Estimates, from a fitted model

Each compound, then its ML-estimated Young's modulus E [GPa]
Zr5Cu2P4O8, 166
Ru5Se1.8S7.2, 281
Y0.01La0.99, 35.2
Hf-Zr compound Hf3Zr8, 109
Cr-Au compound Cr5Au, 206
Eu2SrFe2O7, 181
orthorhombic lutetium scandium ruthenium silicide (Lu0.75Sc0.25RuSi) (Pnma, #62), 173
Eu-Sn compound Eu2Sn, 49.5
zirconium titanium boride (Zr0.54Ti0.46B2), 545
Hf3Al4C6, 351
CeSe0.1S1.9, 92
Pb0.8In0.2, 26.0
V3Al4, 209
Co-Ru compound Co0.85Ru0.15, 234
Ti0.02Te0.98N, 35.6
hexagonal Cd-Sn compound CdSn (P63/mmc, #194), 24.2